{"compound": "Rh(001) deposited on LaScO3(100)", "method": "ML-r²SCAN+rVV10 with HSE06 band edges", "Ec − EF at the interface [eV]": 2.67}
{"compound": "cubic ordered Ga0.875Al0.125As", "space_group": "F-43m, cubic", "system": "Mg substitutional on Al (MgAl)", "method": "ML-r²SCAN+rVV10 with HSE06 band edges", "remark": "further charges may be stable", "acceptor level (0/−1) above Ev [eV]": 0.03}
{"compound": "monoclinic Pm2GeO5", "space_group": "P21/c, monoclinic", "method": "ML-r2SCAN", "low-frequency dielectric constant": 13.7}
{"compound": "tetragonal Ti4Pr4Na5O16F", "space_group": "I-4, tetragonal", "system": "at 300 K", "method": "ML-r2SCAN", "κ_lat without phonon-isotope scattering [W/m·K]": 1.54}